According to ML-r2SCAN+rVV10, Cu2Bi2TePd3O10 [Cc] has a bulk modulus B0 of 111 GPa. At the ML-r2SCAN level, MgNiGe [P4/nmm] (remark: without LO-TO splitting) shows an ω_max(Γ) of 272 1/cm. At the ML-r2SCAN level, DyTm6LuO12 [Pm] (at a temperature of 300 K) shows a κL (isotopically pure) of 8.0 W/(m·K). At the ML-r2SCAN+rVV10 with HSE06 band edges level, bcc tungsten(100) on a SrZnF4(101) substrate (remark: this method failed a lab check) shows a Schottky barrier Φn of 1.41 eV.